Predictions of a model fitted to DFT for known or invented materials

When Mg4Pd2Ag (space group R-3m, rhombohedral) is calculated with ML-r²SCAN, the CIELAB lightness L* is 90.9.

When I2LaGe4 (space group Immm) is calculated with ML-r²SCAN, the CIELAB lightness L* is 71.5.

We ran ML-r2SCAN+rVV10 on BaCa4Cu4As8 (space group Cmc21) and found that its CIELAB lightness L* is 67.6.

We ran ML-r²SCAN on Hf3WB4 (space group Pm, monoclinic) and found that its CIELAB lightness L* is 74.1.

When Y6Hg2Pt (space group P-3m1) is calculated with ML-r²SCAN, the CIELAB lightness L* is 76.8.

When Mg6In4Pd4Pt3 (space group Cmc21, orthorhombic) is calculated with ML-r²SCAN, the CIELAB lightness L* is 84.8.

When SrAcTl2 (space group Fm-3m, cubic) is calculated with ML-r²SCAN, the CIELAB lightness L* is 84.5.

We ran ML-r2SCAN+rVV10 on La2PdAgSb4 (space group P-4m2) and found that its CIELAB lightness L* is 71.3.

We ran ML-r²SCAN on LuGaSn (space group P-62m, hexagonal) and found that its CIELAB lightness L* is 82.2.

We ran ML-r²SCAN on MnRh4In3 (space group Im-3m, cubic) and found that its CIELAB lightness L* is 76.5.

We ran ML-r²SCAN on CaIn2Zn2Ga2 (space group R-3m) and found that its CIELAB lightness L* is 87.5.

We ran ML-r²SCAN on NbMgNiZn (space group P4mm, tetragonal) and found that its CIELAB lightness L* is 76.2.

When Ti2Co3Ni8Sn2 (space group Pmma, orthorhombic) is calculated with ML-r²SCAN, the CIELAB lightness L* is 81.8.

We ran ML-r²SCAN on Zr2InSb3 (space group P-4m2, tetragonal) and found that its CIELAB lightness L* is 74.0.

When La3RhAg2In3 (space group P-62m, hexagonal) is calculated with ML-r²SCAN, the CIELAB lightness L* is 77.9.

When ordered SrMg0.25Zn0.75 (space group R-3m, rhombohedral) is calculated with ML-r²SCAN, the CIELAB lightness L* is 81.3.

We ran ML-r²SCAN on CoIrZnGa (space group F-43m) and found that its CIELAB lightness L* is 81.2.

We ran ML-r²SCAN on Pr3CoC4 (space group C2/m, monoclinic) and found that its CIELAB lightness L* is 72.7.

When Mg5Pd (space group P-6m2, hexagonal) is calculated with ML-r²SCAN, the CIELAB lightness L* is 90.4.

We ran ML-r2SCAN+rVV10 on Ba2CuTe2F2 (space group P-4m2) and found that its CIELAB lightness L* is 42.0.

When Y4IrMg3 (space group R-3m, rhombohedral) is calculated with ML-r²SCAN, the CIELAB lightness L* is 75.8.

When YPtTe2 (space group Cmcm, orthorhombic) is calculated with ML-r2SCAN+rVV10, the CIELAB lightness L* is 69.4.

We ran ML-r²SCAN on ordered Ta1.25Nb0.75C (space group Pm, monoclinic) and found that its CIELAB lightness L* is 76.8.

When Dy2Ni3Si (space group P63/mmc) is calculated with ML-r²SCAN, the CIELAB lightness L* is 79.7.